Machine-learning estimates, not calculations

ML-HSE06 gives Zn_Al-Cᵢ in AlN a binding energy Eb for neutral defects (isolated defects minus complex) of 2.65 eV. ML-predicted HSE06 gives Zn_Si-Oᵢ in 4H-SiC a binding energy Eb for neutral defects (isolated defects minus complex) of 1.44 eV. surrogate HSE06 predicts that B_Ce-Crᵢ in ceria (CeO₂) (Fm3̄m) has a binding energy Eb for (B_Ce-Crᵢ)³⁺ from B_Ce⁻ + Crᵢ⁴⁺ (isolated defects minus complex) of 2.42 eV. ML-estimated HSE06 predicts that Re diffusing interstitially in GaSb (q = +1) has a migration barrier of 1.01 eV.